Surrogate-model predictions

m-HfO<sub>2</sub>, Zr dopant on a Hf site neighboring a Te dopant on an O site by ML-estimated HSE06 (remark: shallow levels aren't counted) => (4+/2+) charge transition level above the VBM 1.31 eV
baddeleyite (ZrO<sub>2</sub>), Se dopant on an O site neighboring a Cl dopant on an O site by ML-estimated HSE06 => association energy (positive if bound) for neutral defects 0.41 eV
tetragonal SrTiO3 in I4/mcm, Ag on Sr's site next to Hf on Sr's site by ML-predicted HSE06 (remark: shallow levels aren't counted) => (2+/+) charge transition level above the VBM 0.58 eV
cuprite Cu<sub>2</sub>O, Ag interstitial migration, q=+1 by surrogate HSE06 => migration barrier 0.26 eV
4H-SiC in P63mc, Sb on C's site next to Se on Si's site by estimated HSE06 => association energy (positive if bound) for Sb<sub>C</sub> (q = +1) + Se<sub>Si</sub> (q = +2) -> (Sb<sub>C</sub>–Se<sub>Si</sub>) (q = +3) -0.9 eV
wurtzite BeO, Be-vacancy-assisted migration of Be-site Sb, q=-1 by ML-r²SCAN => migration barrier 2.57 eV
GaSb, F interstitial migration, q=-1 by surrogate r²SCAN => migration barrier 0.97 eV
GaN, O interstitial migration, q=-2 by surrogate r²SCAN => migration barrier 1.67 eV
bixbyite In2O3 in Ia-3, F on O's site next to Se on O's site by ML-predicted HSE06 => association energy (positive if bound) for F<sub>O</sub> (q = +1) + Se<sub>O</sub> (q = 0) -> (F<sub>O</sub>–Se<sub>O</sub>) (q = +1) 0.18 eV
GaAs, Hf dopant on a Ga site neighboring As on the Ga site by ML-estimated HSE06 => association energy (positive if bound) for neutral defects 0.23 eV
α-Al2O3 in R-3c, Zr on Al's site next to interstitial N by ML-HSE06 => association energy (positive if bound) for neutral defects 3.99 eV
ZnTe in F-43m, Ta migration by the vacancy mechanism, zinc-blende, on Zn's site, paired with a vacancy of Zn, charge +1 by ML-predicted r²SCAN => migration barrier 1.59 eV
MgO, Mg vacancy neighboring a Zr dopant on a Mg site by ML-estimated HSE06 => association energy (positive if bound) for Zr<sub>Mg</sub> (q = +2) + V<sub>Mg</sub> (q = 0) -> (Zr<sub>Mg</sub>–V<sub>Mg</sub>) (q = +2) 0.66 eV
ceria (CeO2) in Fm-3m, N on O's site next to interstitial Na by surrogate HSE06 => association energy (positive if bound) for neutral defects 2.2 eV
zinc blende Si<sub>0.5</sub>Ge<sub>0.5</sub>, vanadium dopant on a Ge site neighboring an Al dopant on a Si site, ordered arrangement of the alloy atoms by ML-HSE06 => association energy (positive if bound) for Al<sub>Si</sub> (q = -1) + vanadium<sub>Ge</sub> (q = +1) -> (Al<sub>Si</sub>–vanadium<sub>Ge</sub>) (q = 0) 0.54 eV
InP, Cr interstitial neighboring a Zr dopant on an In site by estimated HSE06 => association energy (positive if bound) for n-type limit, E<sub>F</sub> = E<sub>c</sub> 0.22 eV
2H-WS2 in P63/mmc, O on S's site next to interstitial Na by ML-predicted HSE06 => association energy (positive if bound) for O<sub>S</sub> (q = 0) + Na<sub>i</sub> (q = +1) -> (O<sub>S</sub>–Na<sub>i</sub>) (q = +1) 0.06 eV
beta-Ga<sub>2</sub>O<sub>3</sub>, Ti dopant on a Ga site neighboring a La dopant on a Ga site by ML-predicted HSE06 => association energy (positive if bound) for n-type limit, E<sub>F</sub> = E<sub>c</sub> 0.05 eV
Si, substitutional Ga dopant neighboring a substitutional B dopant by estimated HSE06 (remark: shallow levels aren't counted) => (0/-) charge transition level above the VBM 0.21 eV
C in Fd-3m, O interstitial neighboring a substitutional In dopant by estimated HSE06 (remark: shallow levels aren't counted) => (0/-) charge transition level above the VBM 2.34 eV
AlN, In dopant on an Al site neighboring a B dopant on an Al site by ML-predicted HSE06 (remark: shallow levels aren't counted) => (0/2-) charge transition level below the CBM 0.02 eV
hexagonal BN, Cl dopant on a N site neighboring an Al dopant on a B site by estimated HSE06 => association energy (positive if bound) for Al<sub>B</sub> (q = -1) + Cl<sub>N</sub> (q = 0) -> (Al<sub>B</sub>–Cl<sub>N</sub>) (q = -1) 2.9 eV
ZnO, Zn-vacancy-assisted migration of Zn-site Ti, q=0 by ML-predicted r²SCAN => migration barrier 1.56 eV
cubic Y<sub>2</sub>O<sub>3</sub> in Ia-3, O vacancy neighboring a Be dopant on an Y site by ML-HSE06 => association energy (positive if bound) for Be<sub>Y</sub> (q = 0) + V<sub>O</sub> (q = +2) -> (Be<sub>Y</sub>–V<sub>O</sub>) (q = +2) 1.38 eV